Estimated by a model fitted to DFT

* ZrSi2 (021)/ScGe (010) interface: surrogate r2SCAN+rVV10 work of separation 2 J/m^2
* film of Pd (111) on Ta-terminated ε-Fe2N-structured Ta2N (0001): surrogate r2SCAN+rVV10 (remark: this method has passed no lab check, and failed one on pairs that react) work of separation 5.62 J/m^2
* Pr2O2S (0001)/Ba2ZnBi2 (110) interface: surrogate r2SCAN+rVV10 work of separation 0.45 J/m^2
* K2Se3 (110)/GeSb2Te4 (0001) interface: surrogate r2SCAN+rVV10 work of separation 0.25 J/m^2
* film of Re (0001) on rhenium trioxide-structured ReO3 (110): surrogate r2SCAN+rVV10 (remark: this method has passed no lab check, and failed one on pairs that react) work of separation 1.56 J/m^2
* Pm-3m TmTl(110) on Fm-3m PbTe(110): surrogate r2SCAN+rVV10 (remark: this method failed a lab check: work of separation) work of separation 1.24 J/m^2
* film of Mo (110) on anti-CdI2-structured Nb2C (01−12): surrogate r2SCAN+rVV10 (remark: this method has passed no lab check, and failed one on pairs that react) work of separation 3.99 J/m^2
* Cmcm Hf3AlN(021) on I4/mmm Ba2SnO4(001): surrogate r2SCAN+rVV10 (remark: this method failed a lab check: work of separation) work of separation 1.41 J/m^2
* cubic ZrO2 (111)/Cs2O (0001) interface: surrogate r2SCAN+rVV10 work of separation 0.41 J/m^2
* ZnIn2Se4 (100)/ZnGeAs2 (100) interface: surrogate r2SCAN+rVV10 work of separation 1.35 J/m^2
* film of Os (0001) on TaN-terminated ε-Fe2N-structured Ta2N (10−11): surrogate r2SCAN+rVV10 (remark: this method has passed no lab check, and failed one on pairs that react) work of separation 3.81 J/m^2
* NbP (101)/Cs (110) interface: surrogate r2SCAN+rVV10 work of separation 1.34 J/m^2
* Pt (100)/NiSi (111) interface: surrogate r2SCAN+rVV10 work of separation 4.79 J/m^2
* WC (10-10)/NbB (010) interface: surrogate r2SCAN+rVV10 work of separation 5.37 J/m^2
* Mo3Ga (111)/LuPO4 (100) interface: surrogate r2SCAN+rVV10 (remark: this method failed a lab check: work of separation) work of separation 1.29 J/m^2
* Nb3B4 (001)/LaSb (100) interface: surrogate r2SCAN+rVV10 work of separation 2.77 J/m^2